Estimates only: a machine-learned model predicted what each named method would give, and no value below is a calculation or measurement. Some random noise has been added.

Method: ML-estimated HSE06; property: pair dissociation energy (energy needed to split the neutral pair into isolated neutral defects); structure: the 1NN complex of the Zr_i defect with the Sb-on-Ge substitution in quartz-type GeO2; value: 2.1 eV.
Q: What is the ML-estimated HSE06 binding energy (cost of moving the two defects far apart, all species neutral) for the nearest-neighbour configuration of Cd occupying one Al site and one Hf atom in place of a host Al atom in wurtzite AlN? A: 4.14 eV.
The ML-estimated HSE06 functional places the binding energy of the added interstitial for an extra Hf atom between lattice sites attached to a vacant site bordered by two Bi in substitutional positions in Si (remark: all defects neutral) at 2.0 eV.
System: Si occupying one S site and substitutional Re on the Zn site in adjacent positions in the zinc-blende ZnS lattice; functional: ML-estimated HSE06; neutral-state binding energy: 4.3 eV.
ML-estimated r2SCAN | an extra Pd atom between lattice sites sitting between the Zr2Si film and the Si(111) surface (remark: an idealized interface) | interface segregation energy | about -1.68 eV
When Cu at an interstitial site at the interface of Si(001) with an overlayer of amorphous Ga0.9Al0.1O1.5 (remark: an idealized interface; a learned potential made the glass) is treated with ML-estimated r2SCAN, the segregation energy (negative when the best interface site is more stable than a site inside the semiconductor) is about -0.01 eV.
Density functional theory with ML-estimated r2SCAN+rVV10 puts the work of separation (relaxed separated slabs minus the joined interface, per unit area, with the impurity on its preferred side) for Pt(001) in contact with SiO2(101) (α-cristobalite structure) across an interface containing 13.9 atoms/nm² of H (remark: this method failed a lab check: a work of adhesion's change between two substrates) at 0.4 J/m2.
